{"compound": "BaMnIn4Ga2Ge", "space_group": "Pnma, orthorhombic", "method": "ML-DFT-r2SCAN", "shear modulus [GPa]": 26.7}
{"compound": "VPdAs", "space_group": "Pnma, orthorhombic", "method": "ML-DFT-r2SCAN", "shear modulus [GPa]": 51}
{"compound": "Ba3CaAg4Sb2P2", "space_group": "P4/nmm, tetragonal", "method": "ML-r2SCAN+rVV10", "shear modulus [GPa]": 28.2}
{"compound": "Ta2TiCo2MoAu4", "space_group": "I4/mmm", "method": "ML-DFT-r2SCAN", "shear modulus [GPa]": 54}
{"compound": "Mg16Ag3Pd2Au", "space_group": "P21/m, monoclinic", "method": "ML-DFT-r2SCAN", "shear modulus [GPa]": 27.1}
{"compound": "ZrAu2", "space_group": "I4/mmm", "method": "ML-DFT-r2SCAN", "shear modulus [GPa]": 44.7}
{"compound": "RuAu3Ni4", "space_group": "Pmmm, orthorhombic", "method": "ML-DFT-r2SCAN", "shear modulus [GPa]": 54}
{"compound": "Hf2TiNb4SnN14", "space_group": "Pmma, orthorhombic", "method": "ML-DFT-r2SCAN", "shear modulus [GPa]": 113}
{"compound": "BeHgS2", "space_group": "P213", "method": "ML-DFT-PBEsol", "shear modulus [GPa]": 28.3}
{"compound": "Sr5AgGa4", "space_group": "Pmc21, orthorhombic", "method": "ML-DFT-r2SCAN", "shear modulus [GPa]": 16.0}
{"compound": "Sr3Ga3Ti2SbO14", "space_group": "P321, trigonal", "method": "ML-DFT-r2SCAN", "shear modulus [GPa]": 46.8}
{"compound": "BaAu2InSe4", "space_group": "I222, orthorhombic", "method": "ML-r2SCAN+rVV10", "shear modulus [GPa]": 13.3}